We used a machine-learned model to estimate what the named method would give for every value below; these are not calculations or measurements. Some random noise has been added.

For the boron-on-Si substitution where LaZn4 (relaxed from COD 2018489) meets Si(100) (remark: an idealized interface), we find the ML-estimated DFT-r2SCAN interfacial dopant segregation energy to be -0.86 eV.
Checked the ML-estimated DFT-r2SCAN segregation energy (final minus initial energy as the dopant leaves the semiconductor interior for the best interface site) for a substitutional arsenic atom at the YPt3 (relaxed from COD 1537937)/Ge(111) interface (remark: an idealized interface) and got about -1.2 eV.
ML-estimated DFT-r2SCAN | the RhGe/Si(100) heterointerface hosting the Ag_i defect (remark: an idealized interface) | dopant segregation energy (positive if the dopant prefers the semiconductor interior to every interface site) | about -2.11 eV
The ML-estimated DFT-r2SCAN number for the bulk-to-interface segregation energy of substitutional zinc at the interface between IrO2 and Si(110) (remark: an idealized interface) is about -1.16 eV.
For one sulfur atom in place of a host Si atom at the buried interface of Ti3Sb (relaxed from COD 1531827)-covered SiGe(100) (remark: an idealized interface), the dopant segregation energy (positive if the dopant prefers the semiconductor interior to every interface site) expected from ML-estimated DFT-r2SCAN is -3.2 eV.
For one tellurium atom in place of a host Si atom sitting between the LaSi film and the SiGe(100) surface (remark: an idealized interface), the ML-estimated DFT-r2SCAN segregation energy (dopant energy at the best interface site minus that inside the semiconductor) is -2.5 eV.
The short answer is that the ML-estimated DFT-r2SCAN interfacial dopant segregation energy for a substitutional antimony atom at the interface that Ge(111) forms with Mo3Si (remark: an idealized interface) is about -1.03 eV.
Note that the ML-estimated DFT-r2SCAN bulk-to-interface segregation energy for beryllium on the Si sublattice where Pd meets SiGe(100) (remark: an idealized interface) is about -1.2 eV.
Using ML-estimated DFT-r2SCAN, we find that the interfacial segregation energy (energy at the preferred interface site, taking the semiconductor interior as zero) for the amorphous SiO1.22N0.52/Si(100) heterointerface hosting an interstitial cobalt atom (remark: an idealized interface; a learned potential made the glass) is -0.2 eV.
Our ML-estimated DFT-r2SCAN estimate of the segregation energy (best interface site versus semiconductor bulk, negative values favour pile-up) for an interface between Ca5Si3 and Ge(111) containing a single molybdenum interstitial (remark: an idealized interface) is about -1.3 eV.
For a substitutional tin atom placed at the Ag3Sb (relaxed from COD 1510041)-on-Si(111) interface (remark: an idealized interface), ML-estimated DFT-r2SCAN gives the interface segregation energy (referenced to the dopant inside the semiconductor, negative if the best interface site attracts it) as -0.6 eV.
If ML-estimated DFT-r2SCAN is used for a single chlorine interstitial at the interface of SrGe (relaxed from COD 2311053) on Si(110) (remark: an idealized interface), the resulting energy of segregation (dopant at the optimal interface site minus dopant in the semiconductor) is -4.6 eV.
Estimated energy of segregation (dopant at the optimal interface site minus dopant in the semiconductor) for one lithium atom in an interstitial position at the junction of HfZn2 (relaxed from COD 7221109) and Si(100) (remark: an idealized interface) (ML-estimated DFT-r2SCAN): -0.27 eV.
In the case of one sulfur atom in an interstitial position at the plane of contact between V3Rh and Ge(111) (remark: an idealized interface), the segregation energy (negative when the best interface site is more stable than a site inside the semiconductor) from ML-estimated DFT-r2SCAN is -2.32 eV.
In ML-estimated DFT-r2SCAN, the segregation energy (energy change on moving the dopant from inside the semiconductor to its most stable interface site) associated with nitrogen at a site normally held by Si at an interface site in the Ca (fcc)/Si(111) stack (remark: an idealized interface) is about -1.3 eV.
Q: What is the ML-estimated DFT-r2SCAN dopant segregation energy (positive if the dopant prefers the semiconductor interior to every interface site) for one sulfur atom in place of a host Si atom at the interface that Si(100) forms with amorphous Al0.6Ti0.4O1.7 (remark: an idealized interface; a learned potential made the glass)? A: -1.4 eV.
Estimated dopant segregation energy (positive if the dopant prefers the semiconductor interior to every interface site) for an interstitial zinc atom at the junction of ScGe and SiGe(100) (remark: an idealized interface) (ML-estimated DFT-r2SCAN): -1.1 eV.
ML-estimated DFT-r2SCAN puts the segregation energy (energy change on moving the dopant from inside the semiconductor to its most stable interface site) for the Ta_i defect at the plane of contact between ZrSi and Ge(110) (remark: an idealized interface) at -3.7 eV.
